Rough figures, taken from calculations and perturbed at random.

[approximate HSE06 hybrid DFT] The interfacial segregation energy relative to bulk Si0.5Ge0.5 for Pb in place of Ge or Si at the interface of Si0.5Ge0.5 on Si(110) (1.19×10¹⁴ per cm²) (remark: the alloy is an ordered stand-in) is 0.0 eV.
For the binding energy Eb for C_O^0 + Ge_Ga^+ ⇌ (C_O–Ge_Ga)^+ (positive means attraction) for C incorporated on the O sublattice neighboring Ge incorporated on the Ga sublattice (C_O–Ge_Ga) in beta-gallium sesquioxide, the approximate r2SCAN meta-GGA value is about 0.93 eV.
The approximate HSE06 hybrid DFT (+/-) CTL above the VBM for Nb incorporated on the Hf sublattice neighboring a native O interstitial (Nb_Hf–O_i) in monoclinic hafnium(IV) oxide (P2_1/c, No. 14) (remark: Nb_Hf–O_i(+1) is lower with its parts further apart) is about 1.90 eV.
Approximate HSE06 hybrid DFT binding energy Eb for neutral pair from neutral constituents (positive means attraction) for Ga on Ge's site next to a vacancy of Ge in diamond-cubic Ge (Fd-3m): 0.95 eV.
The approximate HSE06 hybrid DFT (2+/0) CTL below the CBM for F incorporated on the O sublattice neighboring H in an interstitial position (F_O–H_i) in C-type scandium sesquioxide is 1.72 eV.
Modelling the O-for-As or O-for-P substitution at the heterointerface of In0.5Al0.5As on (001)-oriented InP (1.43×10¹⁴ cm⁻²) with approximate HSE06 hybrid DFT, one finds that the interfacial segregation energy relative to bulk In0.5Al0.5As is 0.46 eV.
[approximate HSE06 hybrid DFT] The binding energy Eb for EF at the CBM (positive means attraction) for F incorporated on the S sublattice neighboring P incorporated on the S sublattice (F_S–P_S) in 2H-moly disulfide (P6_3/mmc, No. 194) is about 0.4 eV.
Applied to diffusion of the Zn_Cd-V_Cd complex in zincblende cadmium(II) telluride (-2 charge state), approximate HSE06 hybrid DFT gives the highest saddle-point energy for solute jumps as 0.9 eV.
Note on the β-AlGaO3–β-Ga1.75In0.25O3 heterointerface, strained to β-Ga2O3 (010) (remark: this method failed a lab check: barrier for holes): VBO (β-AlGaO3 − β-In0.25Ga1.75O3) with approximate dielectric-dependent hybrid + SOC is 0.2 eV.
